Estimates for ideal, clean interfaces

RbBr(100)/rhombohedral Ga₂O₃(101̄1) junction by estimated r2SCAN+rVV10 → work of separation 0.45 J/m²
LuRh₂(110)/Ta₅Si₃(110) junction by estimated r2SCAN+rVV10 → work of separation 5.27 J/m²
Bi₄Se₃(0001)/Ti(101̄0) junction by estimated r2SCAN+rVV10 → work of separation 3.28 J/m²
Al(100)/NbRu(101) junction by estimated r2SCAN+rVV10 → work of separation 3.63 J/m²
TiAl(101) on ZrSi(111) (FeB structure) by estimated r2SCAN+rVV10 (remark: this method has passed no lab check, and failed one on pairs that react) → work of separation 2.78 J/m²
YPd₃(110)/CaB₂O₄(001) junction by estimated r2SCAN+rVV10 (remark: this method failed a lab check: work of separation) → work of separation 0.84 J/m²
Pm-3m CuAu3(110) on R3m NiS(11-20) by estimated r2SCAN+rVV10 → work of separation 1.59 J/m²
monoclinic MoO₂(101̄)/K₃Bi(0001) junction by estimated r2SCAN+rVV10 (remark: this method failed a lab check: work of separation) → work of separation 1.01 J/m²